## AgZnPO₄ (silver zinc phosphate) (space group P2₁/c, No. 14)
ML-r²SCAN results
hole effective mass m_h*: 6 m_e

## Ag₃As₂K₂Rb (space group R3̄m, No. 166)
ML-r2SCAN+rVV10 results
hole effective mass m_h*: 0.8 m_e

## Ge₂O₈PaY (space group I4̄m2, No. 119)
ML-r²SCAN results
hole effective mass m_h*: 2.4 m_e

## Rb6BeGa8Sn4O24 (space group P21/c)
ML-r²SCAN results
hole effective mass m_h*: 13 m_e

## Ca₂Cr₂O₇ (space group P1̄, No. 2)
ML-r2SCAN+U results
hole effective mass m_h*: 7 m_e

## Cu₂FeO₈V₂ (space group C2/c, No. 15)
ML-r2SCAN+U results
hole effective mass m_h*: 12 m_e

## F₂Hf₂O₉Pb₃ (space group C2/c, No. 15)
ML-r2SCAN+rVV10 results
hole effective mass m_h*: 4 m_e

## F₇Fr₃Hg₂ (space group I4/mmm, No. 139)
ML-r²SCAN results
hole effective mass m_h*: 1.4 m_e

## F₆RuTl₄ (space group R3̄c, No. 167)
ML-r²SCAN results
hole effective mass m_h*: 20 m_e

## Mg2CdO2(SO4) (space group P-1)
ML-r²SCAN results
hole effective mass m_h*: 5 m_e

## Cr₄LaO₉ (space group Cmc2₁, No. 36)
ML-r2SCAN+U results
hole effective mass m_h*: 8 m_e

## K2AsH (space group P-3)
ML-r2SCAN+rVV10 results
hole effective mass m_h*: 4 m_e

## CeF₅Rb (space group Immm, No. 71)
ML-r²SCAN results
hole effective mass m_h*: 5 m_e

## Rb4Na4Se8I3Br21 (space group R3)
ML-r2SCAN+rVV10 results
hole effective mass m_h*: 5 m_e

## AgAs₂Bi₅O₁₃ (space group P1̄, No. 2)
ML-r²SCAN results
hole effective mass m_h*: 6 m_e

## BaCl₆Cs₄ (space group R3̄c, No. 167)
ML-HSE06 with spin-orbit coupling where it matters, averaged at 300 K, over all directions results
average effective mass of holes with the HSE06 hybrid functional: 10 m_e

## TlPb2BiTeSe3 (space group Pmmm), carriers: holes
ML-HSE06 with spin-orbit coupling where it matters, averaged at 300 K, over all directions results
average effective mass of holes with the HSE06 hybrid functional: 0.13 m_e

## AgF₄Rb₃ (space group Pmn2₁, No. 31)
ML-r²SCAN results
hole effective mass m_h*: 6 m_e

## BaCrFe₃Se₂₂Sr₃Y₈ (space group I4/mcm, No. 140)
ML-r2SCAN+U results
hole effective mass m_h*: 2.3 m_e

## Cl₆PuTl (space group R3̄, No. 148)
ML-r2SCAN+U+rVV10 results
hole effective mass m_h*: 3.0 m_e

## CuSnTe₃Y (space group P2₁/m, No. 11)
ML-r2SCAN+rVV10 results
hole effective mass m_h*: 0.6 m_e

## Pb₁₀Se₁₅Sn₂Y₂ (space group C2/c, No. 15)
ML-r2SCAN+rVV10 results
hole effective mass m_h*: 0.30 m_e

## Br₆CdGe₂ (space group C2/m, No. 12)
ML-r2SCAN+rVV10 results
hole effective mass m_h*: 1.5 m_e

## ordered BeSe₀.₇₅S₀.₂₅ (space group Pmn2₁, No. 31)
ML-r2SCAN+rVV10 results
hole effective mass m_h*: 0.7 m_e

## Cs3RbPu2Cl12 (space group P-1)
ML-r2SCAN+rVV10 results
hole effective mass m_h*: 16 m_e

## AgZn(NH₃)₄(Ge₂O₄)₂·4H₂O (space group I222, No. 23)
ML-r2SCAN+U+rVV10 results
hole effective mass m_h*: 17 m_e

## K2PbBi2O6 (space group C2/m)
ML-r²SCAN results
hole effective mass m_h*: 3.1 m_e

## Ba2ScAs3O11 (space group P21/c)
ML-r²SCAN results
hole effective mass m_h*: 14 m_e

## GeMg₄S₅Sn₂Te₃ (space group I4̄m2, No. 119)
ML-r2SCAN+rVV10 results
hole effective mass m_h*: 0.32 m_e

## BaCa₂F₁₈Hf₃ (space group Cm, No. 8)
ML-r²SCAN results
hole effective mass m_h*: 19 m_e

## AgBiMo₂O₈ (space group I4̄m2, No. 119)
ML-r2SCAN+rVV10, without spin-orbit coupling, averaged at 300 K, over all directions results
⟨m_h*⟩: 3.0 m_e

## Br₆Cl₆Sr₂TiZr (space group P2₁/m, No. 11)
ML-r2SCAN+U+rVV10 results
hole effective mass m_h*: 2.6 m_e